Neural-network predictions for materials that may not exist (not first-principles results)

lithium yttrium bismuth telluride Li₂YBiTe (P3̄m1, trigonal) | ML-DFT-HSE06 | high-frequency dielectric constant ε_∞ 9.3
intermetallic ZrIn (P6₃/mmc, hexagonal), V_In⁰ center, at the In-rich extreme | ML-DFT-r2SCAN | formation energy 2.51 eV
SrPr2NiO5 (Immm) | ML-r2SCAN+U+rVV10 | formation enthalpy -2.99 eV atom⁻¹
aluminum difluoride (Pc, monoclinic), aluminum interstitial migration, ion charge: 2, path: the easiest | ML-r2SCAN on a learned potential's paths | E_m 0.72 eV